CaIn2Sb (space group P4/mmm) was studied in ML-r2SCAN+rVV10, where its hyperbolic window width equals 0.00 eV.
Within ML-r²SCAN, LaAl4Ga2 (space group P42/mnm) is found to have a hyperbolic window width of 0.00 eV.
Within ML-r²SCAN, La2MgAu4Si3 (space group P-4m2) is found to have a hyperbolic window width of 0.00 eV.
LaY3Al8Cu4 (space group Amm2) was studied in ML-r²SCAN, where its hyperbolic window width equals 0.00 eV.
La2Os2Au3 (space group Cmcm) was studied in ML-r²SCAN, where its hyperbolic window width equals 0.00 eV.
Within ML-r²SCAN, Hf5In3Ge (space group P6_3/mcm) is found to have a hyperbolic window width of 0.00 eV.
Within ML-r²SCAN, Sr2ScPt7Ge3 (space group I-4m2) is found to have a hyperbolic window width of 0.00 eV.
YMnGa (space group P-6m2) was studied in ML-r²SCAN, where its hyperbolic window width equals 0.00 eV.
LaAuBi (space group Pnma) was studied in ML-r²SCAN, where its hyperbolic window width equals 0.00 eV.
LaAg2 (space group P6/mmm) was studied in ML-r²SCAN, where its hyperbolic window width equals 0.00 eV.
Mg2InO (space group R-3m) was studied in ML-r²SCAN, where its hyperbolic window width equals 1.18 eV.
InAu4 (space group Imma) was studied in ML-r²SCAN, where its hyperbolic window width equals 0.00 eV.
Within ML-r²SCAN, La2Ti6Si3 (space group P-62m) is found to have a hyperbolic window width of 0.00 eV.
Y8SnAs3Te4 (space group P4_2/mmc) was studied in ML-r2SCAN+rVV10, where its hyperbolic window width equals 0.00 eV.
Within ML-r²SCAN, MgCoRh2 (space group P4/mmm) is found to have a hyperbolic window width of 0.00 eV.
Within ML-r²SCAN, ScCuB (space group Cmcm) is found to have a hyperbolic window width of 0.15 eV.
K2Na14Ca32AuO7 (space group I4/mmm) was studied in ML-r²SCAN, where its hyperbolic window width equals 0.00 eV.
Within ML-r²SCAN, Sr2ZrGa7CuRh4 (space group Pmmn) is found to have a hyperbolic window width of 0.00 eV.
Cs2Tb6Ge3Ru4S7 (space group P2_1/m) was studied in ML-r²SCAN, where its hyperbolic window width equals 0.25 eV.
Within ML-r²SCAN, Sr2CuIn3Sn4 (space group P-4m2) is found to have a hyperbolic window width of 0.45 eV.
Within ML-r²SCAN, Sr3Eu3CuSi10Ni3Pd (space group P4mm) is found to have a hyperbolic window width of 0.00 eV.
Ba5Al5P (space group P-6m2) was studied in ML-r²SCAN, where its hyperbolic window width equals 0.00 eV.
Sr5Pt2Au (space group I4/mcm) was studied in ML-r²SCAN, where its hyperbolic window width equals 0.00 eV.
Within ML-r²SCAN, Cs7KIr14Pd2O48 (space group P-4m2) is found to have a hyperbolic window width of 0.02 eV.